A fitted model's guesses for known or invented materials

## C16H20At2NiN4O10 (space group P-1)
ML-r2SCAN+rVV10 results
hole density-of-states effective mass: 7.1 m_e

## CaNb(ScO3)2 (space group R-3)
ML-r2SCAN meta-GGA results
hole density-of-states effective mass: 10.9 m_e

## Ca5(BiO4)3Br (space group C2/m)
ML-r2SCAN meta-GGA results
hole density-of-states effective mass: 5.7 m_e

## NaTiOF3 (space group Ama2)
ML-r2SCAN meta-GGA results
hole density-of-states effective mass: 9.1 m_e